Calculated results with some random noise added

Calculations on N-vacancy-assisted migration of N-site F in hexagonal B1 N1 in P63/mmc, #194 (hexagonal, 3+ charge state) with approximate r2SCAN (remark: r2SCAN's barrier changed by -0.39 eV from the smaller supercell to the larger, so it may not be converged in the cell's size; The guest and the vacancy have formal charges of one sign, so they may repel, and be kept together only by the definition; At the highest saddle the closed shell isn't the lowest electronic state) yield a migration barrier for 3D diffusion of 4.26 eV.